# ML estimates for real and hypothetical materials

We ran ML-r2SCAN+rVV10 on monolayer MoSi2N4 on Td-MoTe2 and found that its unrelaxed separation energy per unit area is 0.27 J m⁻².
We ran ML-r2SCAN+rVV10 on monolayer GaTe on Sn(100) and found that its unrelaxed separation energy per unit area is 0.32 J m⁻².
We ran ML-r2SCAN+rVV10 on monolayer ZrS3 in contact with AuIn2(111) and found that its unrelaxed separation energy per unit area is 0.45 J m⁻².
When monolayer arsenene in contact with Re(10-10) is calculated with ML-r2SCAN+rVV10, the unrelaxed separation energy per unit area is 3.56 J m⁻².
When monolayer WSSe (S side down) in contact with TiS2 is calculated with ML-r2SCAN+rVV10, the unrelaxed separation energy per unit area is 0.29 J m⁻².
We ran ML-r2SCAN+rVV10 on monolayer MoSi2N4 in contact with CuZn(110) and found that its unrelaxed separation energy per unit area is 0.36 J m⁻².
We ran ML-r2SCAN+rVV10 on monolayer ZrNCl in contact with RhTe2 and found that its unrelaxed separation energy per unit area is 0.22 J m⁻².
We ran ML-r2SCAN+rVV10 on monolayer PtS2 in contact with AuIn2(111) and found that its unrelaxed separation energy per unit area is 0.61 J m⁻².
When monolayer MoS2 on Ti2CCl2 is calculated with ML-r2SCAN+rVV10, the unrelaxed separation energy per unit area is 0.30 J m⁻².
When monolayer BiOI in contact with 1T-TaSe2 is calculated with ML-r2SCAN+rVV10, the unrelaxed separation energy per unit area is 0.24 J m⁻².
When monolayer α-In2Se3 (octahedral In down) in contact with Fe(110) is calculated with ML-r2SCAN+rVV10, the unrelaxed separation energy per unit area is 3.93 J m⁻².
We ran ML-r2SCAN+rVV10 on monolayer WSSe (S side down) on Ca2N and found that its unrelaxed separation energy per unit area is 1.66 J m⁻².